Estimates for ideal, clean interfaces

B(01-12)/Ag2BaGeS4(001) junction
functional: ML-r²SCAN+rVV10
separation work: 2.6 J m⁻²

Ni3C(11-23)/PdHg(101) junction
functional: ML-r²SCAN+rVV10
separation work: 2.8 J m⁻²

V5Si3(100)/WSi2(001) junction
functional: ML-r²SCAN+rVV10
separation work: 5 J m⁻²

RbErO2(0001)/MnPS3(001) junction
functional: ML-r²SCAN+rVV10
separation work: 0.3 J m⁻²

NaI(100)/BaGeO3(001) junction
functional: ML-r²SCAN+rVV10
separation work: 0.5 J m⁻²

Im-3m Ta(110) on P63/mmc SrIn2P2(10-10)
functional: ML-r²SCAN+rVV10
remark: this method failed a lab check: work of separation
separation work: 2.1 J m⁻²

I4/mcm CuAl2(110) on F-43m LiAlGe(110)
functional: ML-r²SCAN+rVV10
remark: this method failed a lab check: work of separation
separation work: 1.5 J m⁻²

P63/mmc LiNbO2(0001) on R-3m BaGeF6(01-12)
functional: ML-r²SCAN+rVV10
separation work: 0.7 J m⁻²

KInTe2(110)/CdCN2(11-20) junction
functional: ML-r²SCAN+rVV10
separation work: 0.8 J m⁻²

I41/amd YSi2(001) on I4/mmm Th2N2Te(101)
functional: ML-r²SCAN+rVV10
remark: this method failed a lab check: work of separation
separation work: 1.2 J m⁻²

AlN(10−10) (wurtzite structure)–Sb(0001) interface
functional: ML-r²SCAN+rVV10
remark: this method failed its lab check
ideal work of separation (W_sep): 0.7 J m⁻²

Ti3AlC(100)/Na3P(0001) junction
functional: ML-r²SCAN+rVV10
remark: this method failed a lab check: work of separation
separation work: 0.9 J m⁻²

Au(100)/Mo2B(211) junction
functional: ML-r²SCAN+rVV10
separation work: 3.2 J m⁻²

Fe(100)/Sr(10-10) junction
functional: ML-r²SCAN+rVV10
separation work: 1.8 J m⁻²

MgAl2O4(110)/LaLuO3(100) junction
functional: ML-r²SCAN+rVV10
separation work: 2.7 J m⁻²

P-3m1 PtTe2(0001) on I4/mcm TiSb2(101)
functional: ML-r²SCAN+rVV10
separation work: 0.7 J m⁻²

Pd13Te3(111)/Fe4N(111) junction
functional: ML-r²SCAN+rVV10
separation work: 3.5 J m⁻²

TiRe(100)/LiO(0001) junction
functional: ML-r²SCAN+rVV10
remark: this method failed a lab check: work of separation
separation work: 7.2 J m⁻²

Ba2In2O5(100)/NaBr(100) junction
functional: ML-r²SCAN+rVV10
separation work: 0.6 J m⁻²

NdPt2(110)/Ti2AlN(0001) junction
functional: ML-r²SCAN+rVV10
separation work: 4.3 J m⁻²

I4/mcm KInTe2(211) on P63/mmc BaNiO3(10-10)
functional: ML-r²SCAN+rVV10
separation work: 0.5 J m⁻²

MoP(10-11)/RbCaF3(110) junction
functional: ML-r²SCAN+rVV10
remark: this method failed a lab check: work of separation
separation work: 0.9 J m⁻²

Ru(0001)/Zr2Se(010) junction
functional: ML-r²SCAN+rVV10
separation work: 4 J m⁻²

I4/mcm Ta2Ni(211) on Pm-3m Ti3AlN(111)
functional: ML-r²SCAN+rVV10
separation work: 4.6 J m⁻²